orthorhombic Ag2GeS3(100) covered by hexagonal Ru7B3(11-20)
functional: ML-r²SCAN+rVV10
remark: this method failed a lab check
work of separation: 2.3 J/m²